In0.5Ga0.5P/Si0.25Ge0.75 on GaAs(110) | ML-HSE06+SOC (remark: this method failed a lab check) | hole barrier from the first layer into the second: -0.83 eV
InAs/In₀.₂₅Al₀.₇₅As₀.₈₇₅Sb₀.₁₂₅ heterojunction, strained to Al₀.₈₁₂₅Ga₀.₁₈₇₅Sb (001) | ML-HSE06+SOC (remark: this method failed a lab check) | electron barrier from the first layer into the second: 0.90 eV
glassy 50.6HfO₂·37.1ZnO·7.9Ga₂O₃·4.5Al₂O₃ | ML-r2SCAN+rVV10 (remark: a learned potential made the glass) | density: 7.42 g/cm³
Ca5V2Si3N10 in C2/c | ML-r2SCAN meta-GGA | shear modulus: 70 GPa
glassy Ge₁₃Si₁₁As₃₀Se₄₆ | ML-r2SCAN+rVV10 (remark: a learned potential made the glass) | formation energy: -0.14 eV/atom
Ru₂MgB₂ in P4/mbm | ML-r2SCAN meta-GGA | bulk modulus: 243 GPa
La2Sn5 on 3C-SiC(001) | ML-r2SCAN with HSE06 band edges (remark: this method failed a lab check) | electron barrier: 0.41 eV
PtBa in Cmcm | ML-r2SCAN meta-GGA | shear modulus: 18.5 GPa
Pm-3m TmAu(110) on P-6m2 WC(10-10) | ML-r2SCAN+rVV10 (remark: this method failed a lab check) | work of separation: 3.42 J/m²
SrGeO3/KNbO3 on KTa0.5Nb0.5O3(001) | an ML model of a dielectric-dependent hybrid+SOC (remark: this method failed a lab check) | electron barrier from the first layer into the second: 0.64 eV
Pt₄OsTh₅ in I4/m, (101) surface | ML-r2SCAN+rVV10 | work function: 3.16 eV
R-3m CdCl₂ (0001) grown on P2₁/c SrNb₂O₆ (010) | ML-r2SCAN+rVV10 with HSE06 band edges | valence offset (film less substrate): -1.20 eV
WGa₂N₄ in P3m1 | ML-r2SCAN meta-GGA | shear modulus: 73 GPa
I-42d CuGaSe2(110) on Pm-3m SrTiO3(100) | ML-r2SCAN+rVV10 with HSE06 band edges | valence offset (film less substrate): 2.21 eV
P4₂/mnm IrO₂ (101) contact on F-43m GaP (110) | ML-r2SCAN+rVV10 with HSE06 band edges (remark: this method failed a lab check) | electron barrier: 1.36 eV
ErAu/GaN (10-10) Schottky contact | ML-r2SCAN with HSE06 band edges (remark: this method failed a lab check; 4f levels left out) | electron barrier: 0.76 eV
ZnGaHfN3 in P21, (021) surface | ML-r2SCAN meta-GGA | ionization potential: 5.12 eV
glassy 61.3Al₂O₃·30.6MgO·8.1ZrO₂ | ML-r2SCAN meta-GGA (remark: a learned potential made the glass) | static dielectric constant: 9.4
P4/nmm PrOI (001) grown on Fd-3m Ge (100), coincidence cell 4 | ML-r2SCAN+rVV10 with HSE06 band edges (remark: 4f levels left out) | valence offset (film less substrate): -2.53 eV
Ba₀.₅Sr₀.₅Zr₀.₅Hf₀.₅O₃/La₀.₅Y₀.₅Sc₀.₅Lu₀.₅O₃ heterojunction, strained to Ba₀.₅Pb₀.₅SnO₃ (001) | an ML model of a dielectric-dependent hybrid+SOC (remark: this method failed a lab check) | hole barrier from the first layer into the second: -0.72 eV
HfSbP₃O₁₂ in P1 | ML-r2SCAN meta-GGA | electron effective mass: 0.94 m_e
ZnGe in P4/mmm, (112) surface | ML-r2SCAN meta-GGA | work function: 4.35 eV
AlRbSe₂ in C2/c, (10-1) surface | an ML model of the study of adsorption in HSE06 (starting from r2SCAN's structures) | adsorption energy of CO by HSE06: -0.09 eV
Ga₀.₂₅Al₀.₇₅Sb/Ga₀.₂₅In₀.₇₅As heterojunction, strained to In₀.₁₂₅Al₀.₈₇₅As (001) | ML-HSE06+SOC (remark: this method failed a lab check) | hole barrier from the first layer into the second: 0.55 eV
InNaS₂ in I-42d, P replacing S (P(S)), in the growth that favours it most | ML-r2SCAN with HSE06 band edges (remark: further charges may be stable) | formation energy with Fermi level in mid gap: 1.64 eV
In2Ca2Se in I41/amd, (215) surface | ML-r2SCAN meta-GGA | work function: 3.20 eV
HfMg12Co5SnO21 in P212121, at 300 K | ML-r2SCAN meta-GGA | isotopically pure lattice thermal conductivity: 7.6 W/(m K)
VCs₂Te₃O₁₂ in R-3m | ML-HSE06 hybrid DFT | estimated band gap: 2.55 eV
PbNb₇SeS₉ in P-3, neutral vacant S site (Vac(S)), S-rich | ML-r2SCAN+rVV10 | formation energy: 3.62 eV
Sn₂Nb₈Ge in C2/m | ML-r2SCAN meta-GGA | estimated band gap: 0.00 eV
Pm-3m Pd3Sn(100) on F-43m ZnSe(110) | ML-r2SCAN+rVV10 (remark: this method failed a lab check) | work of separation: 1.57 J/m²
P6₃/mmc Hf (0001) contact on R-3m RbTmO₂ (0001) | ML-r2SCAN+rVV10 with HSE06 band edges (remark: this method failed a lab check; 4f levels left out) | electron barrier: 4.43 eV